Estimates from a network trained on simulations for possibly hypothetical materials:

ML-r²SCAN shifted to the HSE06 gap run on Cs2Al2Si3Se10 (No. 26) finished: onset of direct absorption at 1 per μm = 3.62 eV
ML-r²SCAN+rVV10 shifted to the HSE06 gap run on Zn4Se3S (No. 160) finished: onset of direct absorption at 1 per μm = 2.55 eV
ML-r²SCAN+rVV10 shifted to the HSE06 gap run on Li2Co3NbO8 (No. 166) finished: onset of direct absorption at 1 per μm = 3.76 eV
ML-r²SCAN+rVV10 shifted to the HSE06 gap run on PaHPo2 (R3m) finished: onset of direct absorption at 1 per μm = 1.38 eV
ML-r²SCAN+U shifted to the HSE06 gap run on HfTi2O6 (R3) finished: onset of direct absorption at 1 per μm = 4.68 eV
ML-r²SCAN+rVV10 shifted to the HSE06 gap run on Cr3In2Cu3S9 (Pcca) finished: onset of direct absorption at 1 per μm = 1.59 eV
ML-r²SCAN shifted to the HSE06 gap run on La2ZnO4 (No. 12) finished: onset of direct absorption at 1 per μm = 4.88 eV
ML-r²SCAN shifted to the HSE06 gap run on RbPaMoO6 (No. 74) finished: onset of direct absorption at 1 per μm = 3.28 eV
ML-r²SCAN shifted to the HSE06 gap run on CaGa2As2O7 (No. 155) finished: onset of direct absorption at 1 per μm = 5.42 eV
ML-r²SCAN shifted to the HSE06 gap run on Rb3Ba6Sc7Si3S24 (R3m) finished: onset of direct absorption at 1 per μm = 3.05 eV
ML-r²SCAN shifted to the HSE06 gap run on AgInZrO4 (No. 186) finished: onset of direct absorption at 1 per μm = 3.44 eV
ML-r²SCAN+rVV10 shifted to the HSE06 gap run on Bi2Te10SeS (No. 111) finished: onset of direct absorption at 1 per μm = 0.96 eV